Estimated by a model fitted to DFT

P-3m1 La2O2Se(01-11) on Fm-3m Na2Se(111)
functional: ML-predicted r2SCAN+rVV10
work of separation: 0.37 J/m²

TiSe2 (0001)/TbHg (111) stack
functional: ML-predicted r2SCAN+rVV10
work of separation: 1.92 J/m²

Co2FeSi (111)/Co2MnSi (111) stack
functional: ML-predicted r2SCAN+rVV10
work of separation: 6.19 J/m²

AgInSe2 (110)/TlI (010) stack
functional: ML-predicted r2SCAN+rVV10
work of separation: 0.29 J/m²